# ML estimates for possibly hypothetical materials

[ML-r²SCAN+rVV10] non-crystalline InGeSbTe (atomic ratio In:Ge:Sb:Te = 35:24:16:25) (remark: a learned potential made the glass): per-atom formation energy = -0.06 eV/atom
[ML-r²SCAN+rVV10] Bi(SH)S in Pnma: me* = 0.41 m0
[ML-r²SCAN+rVV10] Hg(PF6)I in P1 (remark: without LO-TO splitting): highest phonon wavenumber at q = 0 (without LO–TO splitting) = 912 cm-1
[ML-r²SCAN+rVV10] bilayer TaFeTe₄ (remark: this method failed a lab check): work of separation = 0.360 J m-2